amorphous (In₂O₃)₀.₄₀₈(HfO₂)₀.₃₈(SnO₂)₀.₁₄₁(WO₃)₀.₀₇; ML-r²SCAN with HSE06's shift (remark: a learned potential made the glass; this method failed a lab check); estimated optical gap E_opt from Tauc extrapolation 3.21 eV
amorphous Hf₃₈Ga₂₆Ge₃Se₃₃ (at.%); ML-r²SCAN with HSE06's shift (remark: a learned potential made the glass; this method failed a lab check); estimated optical gap E_opt from Tauc extrapolation 2.16 eV
amorphous Si50Y20Mg17B13 oxynitride with 18% N; ML-r²SCAN with HSE06's shift (remark: a learned potential made the glass; this method failed a lab check); estimated optical gap E_opt from Tauc extrapolation 5.39 eV
amorphous silicon calcium oxynitride (Si0.59Ca0.41O0.353N0.824); ML-r²SCAN with HSE06's shift (remark: a learned potential made the glass; this method failed a lab check); estimated optical gap E_opt from Tauc extrapolation 4.44 eV
amorphous (Al₂O₃)₀.₉₄₂(TiO₂)₀.₀₅₈; ML-r²SCAN with HSE06's shift (remark: a learned potential made the glass; this method failed a lab check); estimated optical gap E_opt from Tauc extrapolation 4.48 eV
amorphous La₀.₆₅Al₀.₃₅O₀.₇₃N₀.₅₁; ML-r²SCAN with HSE06's shift (remark: a learned potential made the glass; this method failed a lab check); estimated optical gap E_opt from Tauc extrapolation 3.19 eV
amorphous Ge₂₈Sb₁₈Te₃₃S₂₁ (at.%); ML-r²SCAN with HSE06's shift (remark: a learned potential made the glass; this method failed a lab check); estimated optical gap E_opt from Tauc extrapolation 0.68 eV
amorphous Sc₀.₈₄Y₀.₁₆O₁.₀₇N₀.₂₉; ML-r²SCAN with HSE06's shift (remark: a learned potential made the glass; this method failed a lab check); estimated optical gap E_opt from Tauc extrapolation 3.75 eV
amorphous Hf₀.₈₅Al₀.₁₅O₀.₈₈N₀.₆₉; ML-r²SCAN with HSE06's shift (remark: a learned potential made the glass; this method failed a lab check); estimated optical gap E_opt from Tauc extrapolation 3.43 eV
amorphous Ge₁₁Te₁₀S₇₉ (at.%); ML-r²SCAN with HSE06's shift (remark: a learned potential made the glass; this method failed a lab check); estimated optical gap E_opt from Tauc extrapolation 1.77 eV
amorphous (Nb₂O₅)₀.₃₄₈(SiO₂)₀.₄₈₅(Ta₂O₅)₀.₁₆₇; ML-r²SCAN with HSE06's shift (remark: a learned potential made the glass; this method failed a lab check); estimated optical gap E_opt from Tauc extrapolation 4.44 eV
amorphous Hf96Ge4 oxide; ML-r²SCAN with HSE06's shift (remark: a learned potential made the glass; this method failed a lab check); estimated optical gap E_opt from Tauc extrapolation 5.42 eV
amorphous (CaO)₀.₅₈(SiO₂)₀.₄₂; ML-r²SCAN with HSE06's shift (remark: a learned potential made the glass; this method failed a lab check); estimated optical gap E_opt from Tauc extrapolation 6.00 eV
amorphous Ge₃₃As₁₇Se₅₀ (at.%); ML-r²SCAN with HSE06's shift (remark: a learned potential made the glass; this method failed a lab check); estimated optical gap E_opt from Tauc extrapolation 1.18 eV
amorphous Ta57Zr37Ba6 oxide; ML-r²SCAN with HSE06's shift (remark: a learned potential made the glass; this method failed a lab check); estimated optical gap E_opt from Tauc extrapolation 4.80 eV
amorphous Ti17Ge9Se57Te17; ML-r²SCAN with HSE06's shift (remark: a learned potential made the glass; this method failed a lab check); estimated optical gap E_opt from Tauc extrapolation 1.25 eV
amorphous Zn₁₆Sb₆₃Te₂₁ (at.%); ML-r²SCAN with HSE06's shift (remark: a learned potential made the glass; this method failed a lab check); estimated optical gap E_opt from Tauc extrapolation 0.30 eV
amorphous (Al₂O₃)₀.₅₁(K₂O)₀.₃(P₂O₅)₀.₁₉; ML-r²SCAN with HSE06's shift (remark: a learned potential made the glass; this method failed a lab check); estimated optical gap E_opt from Tauc extrapolation 5.78 eV
amorphous Ge₄₀As₃₄S₂₆ (at.%); ML-r²SCAN with HSE06's shift (remark: a learned potential made the glass; this method failed a lab check); estimated optical gap E_opt from Tauc extrapolation 0.68 eV
amorphous Sc77P23 oxide; ML-r²SCAN with HSE06's shift (remark: a learned potential made the glass; this method failed a lab check); estimated optical gap E_opt from Tauc extrapolation 5.72 eV
amorphous Ta61Zr29Y10 oxide; ML-r²SCAN with HSE06's shift (remark: a learned potential made the glass; this method failed a lab check); estimated optical gap E_opt from Tauc extrapolation 4.78 eV
amorphous (HfO₂)₀.₅₉₉(La₂O₃)₀.₂₇₄(TiO₂)₀.₁₂₇; ML-r²SCAN with HSE06's shift (remark: a learned potential made the glass; this method failed a lab check); estimated optical gap E_opt from Tauc extrapolation 4.68 eV
amorphous Ga₈Ag₈Se₈₄ (at.%); ML-r²SCAN with HSE06's shift (remark: a learned potential made the glass; this method failed a lab check); estimated optical gap E_opt from Tauc extrapolation 1.02 eV
amorphous Si₀.₆₂Mg₀.₃₈O₀.₂₃N₀.₉₃; ML-r²SCAN with HSE06's shift (remark: a learned potential made the glass; this method failed a lab check); estimated optical gap E_opt from Tauc extrapolation 4.50 eV
amorphous Si46Sr5Se49; ML-r²SCAN with HSE06's shift (remark: a learned potential made the glass; this method failed a lab check); estimated optical gap E_opt from Tauc extrapolation 2.05 eV
a-Zn0.4In0.39Bi0.21Ox; ML-r²SCAN with HSE06's shift (remark: a learned potential made the glass; this method failed a lab check); estimated optical gap E_opt from Tauc extrapolation 2.56 eV
amorphous Ca₃₂Te₆₈ (at.%); ML-r²SCAN with HSE06's shift (remark: a learned potential made the glass; this method failed a lab check); estimated optical gap E_opt from Tauc extrapolation 1.49 eV
amorphous Si₀.₈₄La₀.₁₆O₀.₅₂N₀.₉₃; ML-r²SCAN with HSE06's shift (remark: a learned potential made the glass; this method failed a lab check); estimated optical gap E_opt from Tauc extrapolation 4.60 eV
amorphous Sn30Sb24Se22Te24; ML-r²SCAN with HSE06's shift (remark: a learned potential made the glass; this method failed a lab check); estimated optical gap E_opt from Tauc extrapolation 0.49 eV
amorphous (Ta₂O₅)₀.₃₂₅(HfO₂)₀.₄₅(MgO)₀.₂₂₅; ML-r²SCAN with HSE06's shift (remark: a learned potential made the glass; this method failed a lab check); estimated optical gap E_opt from Tauc extrapolation 4.88 eV
amorphous (HfO₂)₀.₄₃₂(Al₂O₃)₀.₁₉₆(La₂O₃)₀.₁₅₅(TiO₂)₀.₂₁₆; ML-r²SCAN with HSE06's shift (remark: a learned potential made the glass; this method failed a lab check); estimated optical gap E_opt from Tauc extrapolation 4.54 eV
amorphous Hf42Al33Ti25 oxide; ML-r²SCAN with HSE06's shift (remark: a learned potential made the glass; this method failed a lab check); estimated optical gap E_opt from Tauc extrapolation 4.31 eV